A fitted model's guesses for possibly hypothetical materials (not calculations).

Calculations on PTeCl₉ (space group #15) with ML-hybrid DFT (HSE06) yield a predicted band gap of 3.26 eV.
With ML-hybrid DFT (HSE06), we obtain for RbSrRhF₆ (space group #74) a predicted band gap of 3.38 eV.
With ML-GW (G₀W₀@HSE06), we obtain for Ba₂CaSbP (space group #3) a predicted band gap of 1.92 eV.
With ML-hybrid DFT (HSE06), we obtain for CrUO₆ (space group #31) a predicted band gap of 3.63 eV.
With ML-hybrid DFT (HSE06), we obtain for Rb3WO3F3 (space group R3) a predicted band gap of 6.14 eV.
With ML-DD-RSH-CAM with spin-orbit coupling, we obtain for Cs₂Pb₂NpS₆ (space group #12) a predicted band gap of 1.90 eV.
With ML-GW (G₀W₀@r2SCAN), we obtain for Sr3CdPtO6 (space group R-3c) a predicted band gap of 4.21 eV.
With ML-hybrid DFT (HSE06), we obtain for Sb₂AsS₂ (space group #12) a predicted band gap of 0.56 eV.
With ML-hybrid DFT (HSE06), we obtain for C₈H₁₄AgNO₅S (space group #2) a predicted band gap of 4.46 eV.
Calculations on Cs₂AsTe₃ (space group #14) with ML-hybrid DFT (HSE06) yield a predicted band gap of 1.42 eV.
With ML-hybrid DFT (HSE06), we obtain for SrMgPt₂O₆ (space group #63) a predicted band gap of 3.67 eV.
With ML-G0W0 with spin-orbit coupling, we obtain for Ag₂Cd₃Cl₈ (space group #12) a predicted band gap of 4.52 eV.
With ML-hybrid DFT (HSE06), we obtain for Ag₃Mg₂F₇ (space group #139) a predicted band gap of 3.57 eV.
With ML-hybrid DFT (HSE06), we obtain for Co₂NiGeN (space group #123) a predicted band gap of 0.00 eV.
With ML-hybrid DFT (HSE06), we obtain for La₂SnO₅ (space group #15) a predicted band gap of 4.57 eV.
Calculations on Na₂Cu₂TiTe₄ (space group #12) with ML-hybrid DFT (HSE06) yield a predicted band gap of 0.00 eV.